Output of a DFT surrogate for known or invented materials (not first-principles results)

Formula  Symmetry  System  Theory  Result
thorium osmium germanide Th2OsGe  P21/m  (001) facet  ML-r2SCAN+rVV10  work function 2.70 eV
CaOs2Si2  I4/mmm  (110) surface  ML-r2SCAN meta-GGA  surface energy γ 1.83 J/m2